AgBi2S3Cl (P21/m), Bi on Ag's site; ML-HSE06 (remark: further charges may be stable); charge-state transition level (0/+1) referenced to the VBM: 1.5 eV
Re(SO3)2 (Pa-3), interstitial O; ML-r²SCAN with HSE06 band edges (remark: further charges may be stable); charge-state transition level (0/+1) referenced to the VBM: 0.8 eV
CdBeGe2S4 (I-4), Ge_{Be}; ML-DD-RSH-CAM (remark: further charges may be stable); charge-state transition level (0/+1) referenced to the VBM: 1.0 eV
ordered MgSe0.8S0.2 (Immm), Cr_{Mg}; ML-r²SCAN with HSE06 band edges (remark: further charges may be stable); charge-state transition level (0/+1) referenced to the VBM: 1.1 eV
C5H4O3N2 (Cmc21), Cl on O's site; ML-r²SCAN with HSE06 band edges (remark: further charges may be stable); charge-state transition level (0/+1) referenced to the VBM: 1.5 eV
BaMoO3(SeO3) (P21/c), Y on Ba's site; ML-r²SCAN with HSE06 band edges (remark: further charges may be stable); charge-state transition level (0/+1) referenced to the VBM: 3.3 eV
SiO2 (Cc), Br on O's site; ML-HSE06 (remark: further charges may be stable); charge-state transition level (0/+1) referenced to the VBM: 5.0 eV
Sc3YO6 (P2_1/m), Zr_{Sc}; ML-DD-RSH-CAM (remark: further charges may be stable); charge-state transition level (0/+1) referenced to the VBM: 5.3 eV